These calculated values have been blurred a little, so none is exact.

When C on Si's site next to a vacancy of Si in β-Si3N4 (P63/m) (remark: C_Si–v_Si can rearrange into a lower defect; v_Si can rearrange into a lower defect) is treated with approximate hybrid DFT (HSE06), the pair binding energy for neutral pair from neutral constituents (positive = bound) is 2.35 eV.
The approximate hybrid DFT (HSE06) functional places the pair binding energy for neutral pair from neutral constituents (positive = bound) for a nitrogen atom occupying an oxygen lattice site adjacent to a nitrogen atom occupying an oxygen lattice site in quartz (O₂Si) (P3₂21) (remark: the host may rearrange around N_O–N_O(0); N_O–N_O(0) may not be converged) at about 1.31 eV.
The approximate hybrid DFT (HSE06) result for the pair binding energy for neutral pair from neutral constituents (positive = bound) of a gallium-on-arsenic antisite defect adjacent to an indium atom occupying a gallium lattice site in zinc blende AsGa is -0.01 eV.
The table lists the approximate hybrid DFT (HSE06) pair binding energy for neutral pair from neutral constituents (positive = bound) for Al on Si's site next to Ge on Si's site in β-Si3N4 (P63/m) as -0.3 eV.
